Surrogate-model predictions

When Pb(111) on TiO2(001) (brookite structure) is calculated with ML-estimated r²SCAN+rVV10 (remark: this method failed a lab check: a work of adhesion's change between two substrates), the interfacial work of separation is 0.5 J/m².
We ran ML-estimated r²SCAN+rVV10 on cubic GeTe(100) on top of orthorhombic BiInO$_3$(110) and found that its interfacial work of separation is 0.6 J/m².
We ran ML-estimated r²SCAN+rVV10 on bixbyite Ho$_2$O$_3$(110) on top of rhombohedral perovskite PrAlO$_3$(11-20) and found that its interfacial work of separation is 2.1 J/m².
We ran ML-estimated r²SCAN+rVV10 on TiSi$_2$(111) [Fddd] on top of chalcopyrite CuBS$_2$(110) (remark: this method failed a lab check: work of separation) and found that its interfacial work of separation is 0.9 J/m².